A machine-learned model estimated all of the following values to approximate the stated functional; they are not calculations or measurements. Some random noise has been added.

Turning to a single gold interstitial added to the vacancy-centred GaV cluster in Si (remark: all defects neutral), the ML-predicted HSE06 stepwise interstitial binding energy amounts to 5.56 eV.
Evaluating the binding energy Eb (energy released on pairing) for neutral pair from neutral constituents for a magnesium-on-silicon substitution complexed with an yttrium-on-germanium substitution in zinc-blende SiGe (chemically ordered alloy) with ML-predicted HSE06 gives about 2.1 eV.
For diamond cubic Si (Fd-3m, no. 227) containing an interstitial copper atom attached to a cluster of four Te substituted next to a vacancy, we find the ML-predicted HSE06 capture energy (drop in energy on adding one neutral interstitial to the neutral cluster) to be 0.20 eV.
ML-predicted HSE06 predicts the binding energy (positive if they attract) (between neutral defects) for a Ni–Nb defect pair (Ni$_{\mathrm{Ge}}$–Nb$_{\mathrm{Ge}}$) in Ge to be about 1.9 eV.
For the boron interstitial bound to a single Si2V defect in diamond-cubic germanium, we find the ML-predicted HSE06 trap binding energy (last interstitial only, all species neutral, positive if trapped) to be about 6.15 eV.
Here the binding energy (positive if they attract) (between neutral defects) for a pair made of the Cl interstitial and the O interstitial in elemental silicon-I is given by ML-predicted HSE06 as 0.14 eV.
The Eb (neutral pair from neutral constituents, > 0 is attractive) for a pair made of an interstitial ruthenium atom and yttrium at the germanium position in zinc-blende SiGe (ordered alloy structure), according to ML-predicted HSE06, is 2.29 eV.
